Estimated by a model fitted to DFT

compound; space group; system; functional; activation energy for migration [eV]
SiC; P63mc; arsenic hopping via vacancies, 4H, on C's site, paired with a vacancy of C, charge -2; surrogate r2SCAN; 3.36